# Learned estimates of DFT results for materials that may not exist (not simulated directly)

We ran ML-r²SCAN with hybrid band edges on BeMgO<sub>2</sub> on a GaN substrate (remark: a learned potential made the glass; this method failed a lab check) and found that its electron barrier is 1.92 eV. We ran ML-r²SCAN with hybrid band edges on amorphous Mg1O0.86N0.1 on GaN (remark: a learned potential made the glass; this method failed a lab check) and found that its electron barrier is 0.42 eV. We ran ML-r²SCAN with hybrid band edges on Ti<sub>0.7</sub>Ga<sub>0.3</sub>O<sub>1.85</sub> on a GaN substrate (remark: a learned potential made the glass; this method failed a lab check) and found that its electron barrier is 0.92 eV. When amorphous AlSmO3 on In2AsP is calculated with ML-r²SCAN with hybrid band edges (remark: a learned potential made the glass; this method failed a lab check; 4f levels left out), the electron barrier is 3.04 eV. We ran ML-r²SCAN with hybrid band edges on amorphous Ho0.9Hf0.1O1.55 on Ge (remark: a learned potential made the glass; this method failed a lab check; 4f levels left out) and found that its electron barrier is 2.53 eV. We ran ML-r²SCAN with hybrid band edges on Ga<sub>0.8</sub>In<sub>0.2</sub>O<sub>1.29</sub>N<sub>0.14</sub> on a GaAs substrate (remark: a learned potential made the glass; this method failed a lab check) and found that its electron barrier is -0.61 eV. When amorphous Zr0.5Si0.5O1.07Ge0.46 on GaN is calculated with ML-r²SCAN with hybrid band edges (remark: a learned potential made the glass; this method failed a lab check), the electron barrier is 1.44 eV. When amorphous InLaO3 on GaN is calculated with ML-r²SCAN with hybrid band edges (remark: a learned potential made the glass; this method failed a lab check), the electron barrier is -0.19 eV. We ran ML-r²SCAN with hybrid band edges on Al<sub>0.5</sub>Be<sub>0.5</sub>O<sub>0.76</sub>N<sub>0.33</sub> on a GaN substrate (remark: a learned potential made the glass; this method failed a lab check) and found that its electron barrier is 2.30 eV. We ran ML-r²SCAN with hybrid band edges on Tb<sub>0.9</sub>Ta<sub>0.1</sub>O<sub>1.37</sub>N<sub>0.15</sub> on a 4H-SiC substrate (remark: a learned potential made the glass; this method failed a lab check; 4f levels left out) and found that its electron barrier is -0.01 eV. When Nb<sub>0.9</sub>Mg<sub>0.1</sub>O<sub>2.35</sub> on a 4H-SiC substrate is calculated with ML-r²SCAN with hybrid band edges (remark: a learned potential made the glass; this method failed a lab check), the electron barrier is -0.17 eV. When amorphous La0.6Hf0.4O1.7 on InGaAs2 is calculated with ML-r²SCAN with hybrid band edges (remark: a learned potential made the glass; this method failed a lab check), the electron barrier is 2.88 eV.